At the ML-r²SCAN+rVV10 and r²SCAN level, BaCaMgBi₂ (Cmc2₁, orthorhombic) shows a largest thin-film piezoelectric coefficient e31,f of 0.347 C/m².